{"formula": "tetragonal PbTiO3 (100)/trigonal CaMg2N2 (0001) junction", "xc": "ML-r²SCAN+rVV10", "remark": "this method failed a lab check", "interface separation energy [J/m2]": 2.0}
{"formula": "cubic CaS (100)/orthorhombic MgTi2O5 (001) junction", "xc": "ML-r²SCAN+rVV10", "remark": "this method failed a lab check", "interface separation energy [J/m2]": 0.8}
{"formula": "Cmcm Pd3Te2(010) on P63/mmc InSe(0001)", "xc": "ML-r²SCAN+rVV10", "remark": "this method failed a lab check", "interface separation energy [J/m2]": 0.5}
{"formula": "cubic RbF (100)/orthorhombic InPO4 (011) junction", "xc": "ML-r²SCAN+rVV10", "remark": "this method failed a lab check", "interface separation energy [J/m2]": 0.6}
{"formula": "orthorhombic Si2CN4 (100)/cubic Laves phase HfMo2 (111) junction", "xc": "ML-r²SCAN+rVV10", "remark": "this method failed a lab check", "interface separation energy [J/m2]": 3.1}
{"formula": "B2 PrMg (100)/tetragonal CuInSe2 (101) junction, fit 2", "xc": "ML-r²SCAN+rVV10", "remark": "this method failed a lab check", "interface separation energy [J/m2]": 2.6}
{"formula": "P-6m2 MoC(10-10) on Cmme Pb2OClF(010)", "xc": "ML-r²SCAN+rVV10", "remark": "this method failed a lab check", "interface separation energy [J/m2]": 0.4}
{"formula": "Pm-3m LaMg(100) on C2/c Al2Ge2O7(11-1)", "xc": "ML-r²SCAN+rVV10", "remark": "this method failed a lab check", "interface separation energy [J/m2]": 2.9}
{"formula": "cubic FeCo (110)/orthorhombic PbO (100) junction", "xc": "ML-r²SCAN+rVV10", "remark": "this method failed a lab check", "interface separation energy [J/m2]": 0.9}
{"formula": "Fm-3m Rb2Se(110) on Fd-3m Si(100), fit 3", "xc": "ML-r²SCAN+rVV10", "remark": "this method failed a lab check", "interface separation energy [J/m2]": 0.9}
{"formula": "tetragonal Ga2AsP (100) [zincblende (110)]/orthorhombic Sb2Se3 (100) junction", "xc": "ML-r²SCAN+rVV10", "remark": "this method failed a lab check", "interface separation energy [J/m2]": 0.4}
{"formula": "cubic BaF2 (111)/cubic MgTe2 (100) junction", "xc": "ML-r²SCAN+rVV10", "remark": "this method failed a lab check", "interface separation energy [J/m2]": 0.5}
{"formula": "delafossite PtCoO2 (01-12)/cubic BAs (110) junction", "xc": "ML-r²SCAN+rVV10", "remark": "this method failed a lab check", "interface separation energy [J/m2]": 1.6}
{"formula": "tetragonal CdSnP2 (110)/orthorhombic YAlO3 (110) junction, fit 3", "xc": "ML-r²SCAN+rVV10", "remark": "this method failed a lab check", "interface separation energy [J/m2]": 1.0}
{"formula": "Pnnm CaBr2(010) on Fm-3m Cu(110), fit 4", "xc": "ML-r²SCAN+rVV10", "remark": "this method failed a lab check", "interface separation energy [J/m2]": 0.7}
{"formula": "rhombohedral Zr3O (0001)/orthorhombic Ag2BaSnSe4 (010) junction", "xc": "ML-r²SCAN+rVV10", "remark": "this method failed a lab check", "interface separation energy [J/m2]": 2.6}
{"formula": "tetragonal ZrSiSe (001)/hexagonal YB2 (11-20) junction", "xc": "ML-r²SCAN+rVV10", "remark": "this method failed a lab check", "interface separation energy [J/m2]": 1.1}
{"formula": "4H SiC(0001)B on F-43m InP(110)", "xc": "ML-r²SCAN+rVV10", "remark": "this method failed a lab check", "interface separation energy [J/m2]": 2.3}
{"formula": "bcc Li (110)/rock-salt ThP (100) junction", "xc": "ML-r²SCAN+rVV10", "remark": "this method failed a lab check", "interface separation energy [J/m2]": 1.1}
{"formula": "cubic OsSi (100)/monoclinic ScNbO4 (010) junction", "xc": "ML-r²SCAN+rVV10", "remark": "this method failed a lab check", "interface separation energy [J/m2]": 1.5}
{"formula": "bcc Mo (110)/monoclinic Zn2V2O7 (021) junction", "xc": "ML-r²SCAN+rVV10", "remark": "this method failed a lab check", "interface separation energy [J/m2]": 2.5}
{"formula": "hexagonal K3P (10-10)/cubic KMgF3 (100) junction", "xc": "ML-r²SCAN+rVV10", "remark": "this method failed a lab check", "interface separation energy [J/m2]": 0.7}
{"formula": "α2-Ti3Al (20-21)/cubic AlSb (110) junction", "xc": "ML-r²SCAN+rVV10", "remark": "this method failed a lab check", "interface separation energy [J/m2]": 2.1}
{"formula": "hexagonal Nd (0001)/trigonal GeO2 (01-11) junction, fit 2", "xc": "ML-r²SCAN+rVV10", "remark": "this method failed a lab check", "interface separation energy [J/m2]": 4.2}